Estimates, from a fitted model

# ML-estimated fundamental gap [eV]
Al2Ag2Bi2O3Cl8: 2.93
Ca2AsBrO4: 4.93
Cs0.9Rb0.1Cl: 7.96
Mn0.1Cu0.9F2: 3.30
CdS0.25O0.75: 1.87
K0.2Li0.8O3: 2.23
HgO0.1Cl0.9: 2.82
KGeCl3: 3.91
MgCu2PdS4: 1.26
Rb2GeTe4: 1.22
Sr2NdNbO6: 3.88
K13Te4Se10Cl3: 2.00
Li0.01Na0.99InI4O12: 4.25
Sr7.607Ba0.4Ge2.043Bi7.949Se24: 0.73
MnHgSeBr: 2.16
Cs2NaBiS3: 2.19
Mg6ZnCd10Se17: 2.55
Bi3In2S7I: 1.56
NaCdF3: 6.50
Mg2Ge0.29Si0.71: 0.75
K4ZrZn2Si2S10: 3.06
HgBr0.97Cl0.03: 2.68
PrZnO3: 3.49
PRuO: 1.51